At the ML-r²SCAN+rVV10 level, germanium dioxide (100) [P42/mnm] covered by Ta2Se3(10-1) [P21/m] (remark: this method failed a lab check) shows a work per unit area to separate the interface into two free surfaces of 0.38 J/m^2.
According to ML-r²SCAN+rVV10, P-6m2 NbN(10-10) on I-42d CuInSe2(110), fit 2 (remark: this method failed a lab check) has a work per unit area to separate the interface into two free surfaces of 0.52 J/m^2.
According to ML-r²SCAN+rVV10, RbYS2(10-14) [R-3m] covered by rubidium auride (110) [Pm-3m] (remark: this method failed a lab check) has a work per unit area to separate the interface into two free surfaces of 0.50 J/m^2.
According to ML-r²SCAN+rVV10, YCu5(0001) [P6/mmm] covered by Pt5Se4(10-2) [P21/c] (remark: this method failed a lab check) has a work per unit area to separate the interface into two free surfaces of 2.44 J/m^2.
According to ML-r²SCAN+rVV10, magnesium iodide (0001) [P-3m1] covered by Cu6Sn5(001) [C2/c] (remark: this method failed a lab check) has a work per unit area to separate the interface into two free surfaces of 0.28 J/m^2.
According to ML-r²SCAN+rVV10, Pmmn CuTe(001) on P-3m1 CaCd2P2(10-11) (remark: this method failed a lab check) has a work per unit area to separate the interface into two free surfaces of 0.41 J/m^2.
According to ML-r²SCAN+rVV10, boron(10-11) [R-3m] covered by chromium monoboride (010) [Cmcm] (remark: this method failed a lab check) has a work per unit area to separate the interface into two free surfaces of 4.95 J/m^2.
At the ML-r²SCAN+rVV10 level, magnesium telluride (10-10) [P63mc] covered by TmMg(110) [Pm-3m], lattice match 2 (remark: this method failed a lab check) shows a work per unit area to separate the interface into two free surfaces of 1.09 J/m^2.
At the ML-r²SCAN+rVV10 level, Pmmn Ag3Sn(001) on Pna21 ZnSiN2(100) (remark: this method failed a lab check) shows a work per unit area to separate the interface into two free surfaces of 1.39 J/m^2.
According to ML-r²SCAN+rVV10, R-3m RbTbS2(0001) on P63mc AlN(10-10) (remark: this method failed a lab check) has a work per unit area to separate the interface into two free surfaces of 0.20 J/m^2.
At the ML-r²SCAN+rVV10 level, potassium sulfide (111) [Fm-3m] covered by indium(101) [I4/mmm] (remark: this method failed a lab check) shows a work per unit area to separate the interface into two free surfaces of 0.40 J/m^2.
According to ML-r²SCAN+rVV10, bismuth vanadate (110) [C2/c] covered by nickel(II) sulfide (02-21) [R3m], lattice match 2 (remark: this method failed a lab check) has a work per unit area to separate the interface into two free surfaces of 0.52 J/m^2.
At the ML-r²SCAN+rVV10 level, bismuth oxyselenide (101) [I4/mmm] covered by NaErS2(10-11) [R-3m] (remark: this method failed a lab check) shows a work per unit area to separate the interface into two free surfaces of 0.68 J/m^2.
According to ML-r²SCAN+rVV10, copper(100) [Fm-3m] covered by gallium antimonide (110) [F-43m] (remark: this method failed a lab check) has a work per unit area to separate the interface into two free surfaces of 1.77 J/m^2.
At the ML-r²SCAN+rVV10 level, thorium oxytelluride (001) [P4/nmm] covered by cobalt aluminide (110) [Pm-3m] (remark: this method failed a lab check) shows a work per unit area to separate the interface into two free surfaces of 0.97 J/m^2.
At the ML-r²SCAN+rVV10 level, disilicon dinitride oxide (110) [Cmc21] covered by molybdenum disilicide (101) [I4/mmm], lattice match 3 (remark: this method failed a lab check) shows a work per unit area to separate the interface into two free surfaces of 1.82 J/m^2.
At the ML-r²SCAN+rVV10 level, rubidium hexachlorostannate (110) [Fm-3m] covered by nickel disilicide (111) [Fm-3m] (remark: this method failed a lab check) shows a work per unit area to separate the interface into two free surfaces of 0.34 J/m^2.
According to ML-r²SCAN+rVV10, SrSn(010) [Cmcm] covered by PtSb(10-10) [P63/mmc] (remark: this method failed a lab check) has a work per unit area to separate the interface into two free surfaces of 1.21 J/m^2.
According to ML-r²SCAN+rVV10, CaAgAs(0001) [P-62m] covered by palladium(100) [Fm-3m] (remark: this method failed a lab check) has a work per unit area to separate the interface into two free surfaces of 2.57 J/m^2.
According to ML-r²SCAN+rVV10, gallium arsenide (111)B [F-43m] covered by boron nitride (110) [F-43m] (remark: this method failed a lab check) has a work per unit area to separate the interface into two free surfaces of 0.60 J/m^2.
At the ML-r²SCAN+rVV10 level, lithium oxide (111) [Fm-3m] covered by yttrium orthoaluminate (100) [Pnma] (remark: this method failed a lab check) shows a work per unit area to separate the interface into two free surfaces of 0.92 J/m^2.
According to ML-r²SCAN+rVV10, barium titanate (11-20) [R3m] covered by strontium yttrium oxide (001) [Pnma] (remark: this method failed a lab check) has a work per unit area to separate the interface into two free surfaces of 1.52 J/m^2.
According to ML-r²SCAN+rVV10, barium nickelate (10-10) [P63/mmc] covered by potassium chloride (100) [Fm-3m] (remark: this method failed a lab check) has a work per unit area to separate the interface into two free surfaces of 0.38 J/m^2.
According to ML-r²SCAN+rVV10, tungsten carbide (11-20) [P-6m2] covered by potassium fluoride (100) [Fm-3m], lattice match 2 (remark: this method failed a lab check) has a work per unit area to separate the interface into two free surfaces of 0.93 J/m^2.
At the ML-r²SCAN+rVV10 level, NiSi3P4(101) [I-42m] covered by molybdenum disilicide (110) [I4/mmm] (remark: this method failed a lab check) shows a work per unit area to separate the interface into two free surfaces of 2.14 J/m^2.
According to ML-r²SCAN+rVV10, barium magnesium fluoride (010) [Cmc21] covered by copper dialuminide (110) [I4/mcm] (remark: this method failed a lab check) has a work per unit area to separate the interface into two free surfaces of 0.50 J/m^2.
At the ML-r²SCAN+rVV10 level, zinc cyanamide (110) [I-42d] covered by Bi3Se4(0001) [R-3m] (remark: this method failed a lab check) shows a work per unit area to separate the interface into two free surfaces of 0.27 J/m^2.
According to ML-r²SCAN+rVV10, InGaO3(10-10) [P63/mmc] covered by ruthenium(0001) [P63/mmc] (remark: this method failed a lab check) has a work per unit area to separate the interface into two free surfaces of 1.71 J/m^2.
According to ML-r²SCAN+rVV10, gallium nitride (100) [F-43m] covered by thallium indium ditelluride (110) [I4/mcm] (remark: this method failed a lab check) has a work per unit area to separate the interface into two free surfaces of 1.47 J/m^2.
At the ML-r²SCAN+rVV10 level, zinc selenide (100) [F-43m] covered by NbAu2(11-20) [P6/mmm] (remark: this method failed a lab check) shows a work per unit area to separate the interface into two free surfaces of 1.74 J/m^2.
At the ML-r²SCAN+rVV10 level, zirconia(001) [P42/nmc] covered by lutetium orthovanadate (110) [I41/amd] (remark: this method failed a lab check) shows a work per unit area to separate the interface into two free surfaces of 1.88 J/m^2.
According to ML-r²SCAN+rVV10, Im-3m Li(110) on Pm-3n Mo3Ge(110) (remark: this method failed a lab check) has a work per unit area to separate the interface into two free surfaces of 2.39 J/m^2.